Machine-learning estimates, not calculations

At the ML-estimated r2SCAN+rVV10 level, tetragonal SnO2 (100) with a bcc Nb (100) overlayer (remark: this method failed a lab check: work of separation) shows an ideal work of separation (W_sep) of 4.13 J m-2.

According to ML-estimated r2SCAN+rVV10, fcc Pd (110) with an orthorhombic Ru2Si (010) overlayer has an ideal work of separation (W_sep) of 3.85 J m-2.

At the ML-estimated r2SCAN+rVV10 level, hexagonal Ti2AlC (0001) with a rhombohedral Ti2O3 (01-12) overlayer shows an ideal work of separation (W_sep) of 2.95 J m-2.

According to ML-estimated r2SCAN+rVV10, cubic CoSi2 (110) with a tetragonal Zr2Ni (101) overlayer has an ideal work of separation (W_sep) of 3.96 J m-2.

According to ML-estimated r2SCAN+rVV10, orthorhombic Sr3P4 (110) with a half-Heusler VFeSb (100) overlayer has an ideal work of separation (W_sep) of 1.81 J m-2.

At the ML-estimated r2SCAN+rVV10 level, tetragonal InGaP2 (100) [zincblende (110)] with a bcc Cr (100) overlayer (remark: this method failed a lab check: work of separation) shows an ideal work of separation (W_sep) of 2.46 J m-2.

According to ML-estimated r2SCAN+rVV10, La (001) in contact with VB (111) (remark: this method has passed no lab check, and failed one on pairs that react) has a separation work of 2.89 J m-2.

According to ML-estimated r2SCAN+rVV10, Pbam Ru5Si3(110) on I4/mcm BaTe2(112) (remark: this method failed a lab check: work of separation) has an ideal work of separation (W_sep) of 1.97 J m-2.

According to ML-estimated r2SCAN+rVV10, cubic Rb2S (111) with a cubic V3Ge (100) overlayer (remark: this method failed a lab check: work of separation) has an ideal work of separation (W_sep) of 0.88 J m-2.

At the ML-estimated r2SCAN+rVV10 level, Ir(111) on NbC(110) (rock salt structure) (remark: this method has passed no lab check, and failed one on pairs that react) shows a separation work of 4.89 J m-2.

At the ML-estimated r2SCAN+rVV10 level, cubic Li3Sb (100) with a hexagonal Pt2Ge (10-11) overlayer (remark: this method failed a lab check: work of separation) shows an ideal work of separation (W_sep) of 2.11 J m-2.

According to ML-estimated r2SCAN+rVV10, cubic PrB6 (111) with a fcc Pt (111) overlayer has an ideal work of separation (W_sep) of 3.35 J m-2.